These notes report only estimates from a machine-learned model of what the named methods would give, not calculations or measurements. Some random noise has been added.

Q: What is the ML-estimated r2SCAN relaxed separation work (lower of the values for leaving the impurity on the film or on the substrate) for Cu(111) bonded to Ti-ended 211 MAX-type Ti2SC(0001) with 0.67 ML of O in between (remark: not checked against measurements)? A: about 0.9 J/m².
For Cu(001) in contact with B-ended TiB2(0001) (aluminium diboride structure) across an interface containing Cl at a dose of 7.6e14 cm^-2 (remark: this method has passed no lab check, and failed one on pairs that react), the film-substrate work of separation (including relaxation, with the impurity remaining on the surface where it is more stable) at the ML-estimated r2SCAN+rVV10 level of theory is 0.5 J/m².
For reference, the ML-estimated HSE06 defect-defect binding energy for SiGe with Ca on the Ge sublattice sitting right next to Mn at an interstitial site (remark: all defects neutral) is about 2.2 eV.
We consider the Os(0001)/TaN(10-11) (ε-TaN structure) boundary decorated with P at a dose of 1.8e14 cm^-2 (remark: this method has passed no lab check, and failed one on pairs that react), for which the ML-estimated r2SCAN+rVV10 relaxed work of separation (cost per unit area of detaching the film, with the impurity on the more favourable face) is 3.3 J/m2.
Q: What is the ML-estimated HSE06 pair binding energy (neutral charge states, negative if unbound) for Fe at a site normally held by Sn directly beside a single S interstitial in rutile SnO2? A: 2.7 eV.
The work of separation (relaxed separated slabs minus the joined interface, per unit area, with the impurity on its preferred side) for CuAu(101) deposited over O at 0.10 monolayer coverage on C54-type TiSi2(111) (remark: this method has passed no lab check, and failed one on pairs that react), according to ML-estimated r2SCAN+rVV10, is 2.3 J/m².
With ML-estimated HSE06, the pairing energy (isolated neutral defects minus neutral pair, positive if bound) for the Co interstitial adjacent to As at a site normally held by O in quartz-type GeO2 is 3.8 eV.
